# Properties predicted by machine learning (not calculations)

amorphous Si54Mg36Al10 oxide by ML-r2SCAN with HSE06's shift (remark: a learned potential made the glass; this method failed a lab check) -> estimated optical band gap (Tauc) 6.05 eV
amorphous La91Ti9 oxide by ML-r2SCAN with HSE06's shift (remark: a learned potential made the glass; this method failed a lab check) -> estimated optical band gap (Tauc) 4.71 eV
amorphous Sn73Si16La11 oxide by ML-r2SCAN with HSE06's shift (remark: a learned potential made the glass; this method failed a lab check) -> estimated optical band gap (Tauc) 2.96 eV
a-Si–B–Al–Ti–O (22.1 at.% Si, 7 at.% B, 3.5 at.% Al, 2.5 at.% Ti and 64.9 at.% O) by ML-r2SCAN with HSE06's shift (remark: a learned potential made the glass; this method failed a lab check) -> estimated optical band gap (Tauc) 4.93 eV
amorphous Ge27Nb73 by ML-r2SCAN with HSE06's shift (remark: a learned potential made the glass; this method failed a lab check) -> estimated optical band gap (Tauc) 2.83 eV
amorphous Zr58Nb42 oxide by ML-r2SCAN with HSE06's shift (remark: a learned potential made the glass; this method failed a lab check) -> estimated optical band gap (Tauc) 4.34 eV
a-Ca–Si–O (23 at.% Ca, 18 at.% Si and 59 at.% O) by ML-r2SCAN with HSE06's shift (remark: a learned potential made the glass; this method failed a lab check) -> estimated optical band gap (Tauc) 6.07 eV
a-Hf–Zr–Sr–O–N (26.1 at.% Hf, 10 at.% Zr, 2.3 at.% Sr, 36.4 at.% O and 25.3 at.% N) by ML-r2SCAN with HSE06's shift (remark: a learned potential made the glass; this method failed a lab check) -> estimated optical band gap (Tauc) 3.30 eV
a-GeSiTeS (atomic ratio Ge:Si:Te:S = 25:28:37:10) by ML-r2SCAN with HSE06's shift (remark: a learned potential made the glass; this method failed a lab check) -> estimated optical band gap (Tauc) 0.83 eV
a-B–Al–Sr–O (32.2 at.% B, 4.5 at.% Al, 4.1 at.% Sr and 59.2 at.% O) by ML-r2SCAN with HSE06's shift (remark: a learned potential made the glass; this method failed a lab check) -> estimated optical band gap (Tauc) 7.31 eV
amorphous In40Sb17Te43 by ML-r2SCAN with HSE06's shift (remark: a learned potential made the glass; this method failed a lab check) -> estimated optical band gap (Tauc) 0.41 eV
a-Pb–Hf–O (22.4 at.% Pb, 18.4 at.% Hf and 59.2 at.% O) by ML-r2SCAN with HSE06's shift (remark: a learned potential made the glass; this method failed a lab check) -> estimated optical band gap (Tauc) 3.06 eV
amorphous Ge26Sb9S46Te19 by ML-r2SCAN with HSE06's shift (remark: a learned potential made the glass; this method failed a lab check) -> estimated optical band gap (Tauc) 1.27 eV
amorphous Ba32Ta27W23Ge18 oxide by ML-r2SCAN with HSE06's shift (remark: a learned potential made the glass; this method failed a lab check) -> estimated optical band gap (Tauc) 4.64 eV
a-Al–Ba–Zr–O (28.1 at.% Al, 9.9 at.% Ba, 3.3 at.% Zr and 58.7 at.% O) by ML-r2SCAN with HSE06's shift (remark: a learned potential made the glass; this method failed a lab check) -> estimated optical band gap (Tauc) 5.59 eV
a-Zn–Al–Zr–O (15.6 at.% Zn, 15.6 at.% Al, 9.9 at.% Zr and 58.8 at.% O) by ML-r2SCAN with HSE06's shift (remark: a learned potential made the glass; this method failed a lab check) -> estimated optical band gap (Tauc) 4.67 eV